README: all listed values are machine-learned estimates of what the stated method would give and should not be cited as calculations or measurements. Some random noise has been added.

Note on the product of one Mn atom in an interstitial position falling into a single Te vacancy in CdTe: pair binding energy (energy of the isolated neutral defects minus that of the neutral pair) with ML-predicted HSE06 is about 1.75 eV.
The ML-predicted r2SCAN functional places the interfacial dopant segregation energy for amorphous Ti0.8B0.2O1.63N0.18 on SiGe(001) with an interstitial Au atom at the interface (remark: an idealized interface; a learned potential made the glass) at about -0.9 eV.
The segregation energy (minimum dopant energy over interface sites minus its energy within the semiconductor) that ML-predicted r2SCAN assigns to the Mn_i defect located at the SiGe(001)/amorphous Dy2O3 boundary (remark: an idealized interface; a learned potential made the glass) is about -4.5 eV.
System: an extra Zn atom between lattice sites at an interface site in the W/Ge(111) stack (remark: an idealized interface); functional: ML-predicted r2SCAN; segregation energy (final minus initial energy as the dopant leaves the semiconductor interior for the best interface site): -2.08 eV.
With the ML-predicted HSE06 functional, the defect-defect binding energy for the first-neighbour pair formed by the Ca_Ga substitutional defect and a vacancy on the Ga sublattice in In0.5Ga0.5As, with In and Ga in alternate (001) planes (the real alloy is mostly random) (remark: all defects neutral) works out to 1.7 eV.
We consider the H interstitial at the interface of amorphous Lu0.8Ti0.2O1.6 on Si(001) (remark: an idealized interface; a learned potential made the glass), for which the ML-predicted r2SCAN interface segregation energy (lowest-energy interface site minus semiconductor bulk site) is about -1.3 eV.
The value we adopt for the ML-predicted HSE06 defect-defect binding energy of the centre in TiO2 (P42/mnm) resulting from the capture of the Au_i defect by an empty O lattice site (remark: all defects neutral) is 3.73 eV.
For a system consisting of a single Mo interstitial located at the Si(001)/WSi2 (MoSi2 type) boundary (remark: an idealized interface), the ML-predicted r2SCAN segregation energy (best interface site versus semiconductor bulk, negative values favour pile-up) is -2.98 eV.
Within ML-predicted r2SCAN, the segregation energy (negative when the best interface site is more stable than a site inside the semiconductor) for one Cu atom in an interstitial position at the interface between NbAl3 and Si(001) (remark: an idealized interface) comes to about -1.0 eV.
The ML-predicted HSE06 data give the binding energy (separated minus paired, all defects neutral) for an extra B atom between lattice sites and an extra F atom between lattice sites in adjacent positions in the Ge lattice as about 1.7 eV.
For a single N interstitial at the boundary between Ge(110) and a film of Be (remark: an idealized interface), ML-predicted r2SCAN gives the segregation energy per atom (most stable interface position minus a position inside the semiconductor) as -3.63 eV.
The ML-predicted r2SCAN value of the impurity-modified work of separation for a film of Ga(010) on MgF2(100) (rutile structure) with a sheet density of 1.1e15 C atoms per cm² at the interface (remark: not checked against measurements) is 0.16 J/m².
The value we adopt for the ML-predicted HSE06 stepwise interstitial binding energy of an interstitial Hf atom held at the dopant-decorated vacancy Al2V in Ge (remark: all defects neutral) is 2.73 eV.
Next is Cl at an interstitial site at the plane of contact between PtGe2 and Si(110) (remark: an idealized interface), where ML-predicted r2SCAN puts the segregation energy per dopant atom at about -4.4 eV.
